In place of calculations or measurements, all entries below give a machine-learned model's estimate of what the named method would yield. Some random noise has been added.

Our ML-estimated DFT-HSE06 estimate of the binding energy of the complex (positive if bound) for neutral defects for Re at a substitutional site paired with La at a substitutional site (ReGe–LaGe) in Ge is about 1.5 eV.
Applied to a Cd–vacancy defect pair (CdGe–VSi) in zinc-blende SiGe (ordered mixed crystal), ML-estimated DFT-HSE06 gives the E$_b$ (positive if bound) for neutral defects as 2.1 eV.
The ML-estimated DFT-r2SCAN prediction for the relaxed work of separation of Sb(0001)/rutile-type TiO2(110) with 7.3 atoms/nm² of Cl between film and substrate (remark: not checked against measurements) is about 0.1 J/m².
Q: What is the ML-estimated DFT-HSE06 binding energy (positive if they attract) (between neutral defects) for Pd on Cd's site next to interstitial Ni in zinc-blende CdTe (F-43m)? A: about 0.8 eV.
For the impurity-modified work of separation of the interface between W(110) and MgO(110) containing an amount of Ti equivalent to 2/3 ML (remark: this method failed a lab check: a work of adhesion's change between two substrates), ML-estimated r2SCAN+rVV10 yields about 2.78 J/m².
Using ML-estimated DFT-r2SCAN, we find that the segregation energy (dopant energy at the best interface site minus that inside the semiconductor) for an interface between Zr5Si3 and Ge(110) containing Au at an interstitial site (remark: an idealized interface) is -2.7 eV.
